Surrogate-model predictions

| Crystal | Method | Remark | Work of separation [J m⁻²] |
|---|---|---|---|
| ZnS (110) [F-43m] deposited on Cs2O (10-14) [R-3m] | estimated r2SCAN+rVV10 | - | 0.4 |
| PtSn (10-11) [P63/mmc] deposited on Pd2Si (10-10) [P-62m] | estimated r2SCAN+rVV10 | - | 3 |
| Er (0001) [P63/mmc] deposited on Na (111) [Im-3m] | estimated r2SCAN+rVV10 | - | 1 |
| HfGe2 (021) [Cmcm] deposited on TiRu (111) [Pm-3m] | estimated r2SCAN+rVV10 | - | 4.3 |
| Sb (0001) on top of Si-terminated La2SiO5 (010) (X1 oxyorthosilicate structure) | estimated r2SCAN+rVV10 | this method failed a lab check: a work of adhesion's change between two substrates | 0.3 |
| R-3c NdAlO3(10-14) on Pbcn CaNb2O6(010) | estimated r2SCAN+rVV10 | - | 2 |
| Ti5Se4 (110) [I4/m] deposited on CuInSe2 (101) [I-42d] | estimated r2SCAN+rVV10 | this method failed a lab check: work of separation | 0.6 |
| Mo3Al2C (100) [P4132] deposited on SiC2N4 (100) [Pn-3m] | estimated r2SCAN+rVV10 | this method failed a lab check: work of separation | 2.1 |
| F-43m DyNiSb(100) on P212121 BeO2H2(001) | estimated r2SCAN+rVV10 | - | 1 |
| P63/mmc TaS2(0001) on P63/mmc La(0001) | estimated r2SCAN+rVV10 | - | 2.6 |
| Ibam V6Si5(110) on P42/mnm CoGa3(100) | estimated r2SCAN+rVV10 | - | 2.9 |
| SrCu2O2 (100) [I41/amd] deposited on WS2 (0001) [P63/mmc] | estimated r2SCAN+rVV10 | - | 0.7 |
| I41md NbP(001) on P3221 SiO2(01-11) | estimated r2SCAN+rVV10 | this method failed a lab check: work of separation | 3 |
| Po (100) [Pm-3m] deposited on CrBr3 (0001) [R-3] | estimated r2SCAN+rVV10 | this method failed a lab check: work of separation | 0.4 |
| Re (0001) [P63/mmc] deposited on NaF (100) [Fm-3m] | estimated r2SCAN+rVV10 | this method failed a lab check: work of separation | 0.5 |
| Mn3Ga (001) [I4/mmm] deposited on CoGe2 (111) [Cmce] | estimated r2SCAN+rVV10 | - | 3.3 |
| NiB (010) [Cmcm] deposited on NdB6 (111) [Pm-3m] | estimated r2SCAN+rVV10 | - | 2.1 |
| Nb3Au (110) [Pm-3n] deposited on AlInAs2 (112) [P-4m2] [zincblende (110)] | estimated r2SCAN+rVV10 | this method failed a lab check: work of separation | 2.9 |
| Sn (100) on top of PbWO4 (001) (scheelite structure) | estimated r2SCAN+rVV10 | this method failed a lab check: a work of adhesion's change between two substrates | 0.4 |
| P4/mmm MnAl(201) on Pnma Co2Si(001) | estimated r2SCAN+rVV10 | - | 3.8 |
| Mo (100) [Im-3m] deposited on Ba2ZnAs2 (010) [Ibam] | estimated r2SCAN+rVV10 | this method failed a lab check: work of separation | 1.5 |
| Pm-3m HfRu(111) on Im-3m Mo(110) | estimated r2SCAN+rVV10 | - | 4.8 |
| LaPt2 (111) [Fd-3m] deposited on La2Pd2O5 (110) [P42/m] | estimated r2SCAN+rVV10 | this method failed a lab check: work of separation | 3 |
| LaCuO3 (10-14) [R-3c] deposited on LaGaO3 (100) [Pnma] | estimated r2SCAN+rVV10 | this method failed a lab check: work of separation | 2.7 |